Predictions of a model fitted to DFT for known or invented materials (not calculations)

Calculations on BaSnO3/KSbO3 on KTaO3(001) with an ML model of a dielectric-dependent hybrid+SOC (remark: this method failed a lab check) yield an electron barrier from the first layer into the second of -2.19 eV.
With ML-r2SCAN+rVV10, we obtain for 1L GaS in contact with Ti (10-11) a unrelaxed work of separation of 6.29 J/m².
With ML-r2SCAN with HSE06 band edges, we obtain for a Na-on-Cd substitution (NaCd) in MgCdSi2P4 (I-4) (under the most favorable growth conditions for the defect) (remark: further charges may be stable) a formation energy with Fermi level in mid gap of 0.97 eV.
Calculations on Ag2GeTeSeS (Cmc21) with ML-HSE06+D3 yield an estimated band gap of 1.05 eV.
Calculations on W2CoB2 (Immm) with ML-GGA-PBEsol yield an estimated band gap of 0.00 eV.
With ML-r²SCAN, we obtain for Zr on GaSb(110) an interface energy of -0.83 J/m².
With ML-r²SCAN, we obtain for RbBeCl3 (Cmcm) an estimated band gap of 6.35 eV.
Calculations on Ag3CdF6 (P21/c) with ML-HSE yield an estimated band gap of 1.71 eV.
Calculations on Ca2Pt3InSi4 (P-4m2) with ML-r²SCAN yield a shear modulus of 41.2 GPa.
With ML-DD-RSH-CAM, we obtain for a Li-on-Be substitution (LiBe) in BeSnAsP (I212121) (remark: further charges may be stable) a transition level above valence band (0/-1) of 0.01 eV.
Calculations on CoTiWO6 (P63/mmc) with ML-r2SCAN+U yield an electron effective mass of 2.74 m_e.
With ML-r2SCAN+rVV10, we obtain for HfHTeBr (R3) a hole mass of 0.92 m_e.